# Values estimated by a neural network

compound	symmetry	case	theory	remark	result
In0.8125Al0.0625Ga0.125Sb/Ga0.125Al0.875Sb heterojunction, (110) orientation, at the in-plane lattice constant of In0.75Al0.25Sb	-	-	ML-HSE06 + SOC	this method failed a lab check	barrier height for electrons going from In0.8125Al0.0625Ga0.125Sb to Al0.875Ga0.125Sb 0.54 eV
SrTiOSe2	P212121	Sr migration by the vacancy mechanism, charge: 2, path: the easiest	ML-HSE06 on a learned potential's paths	-	activation barrier for hopping 1.12 eV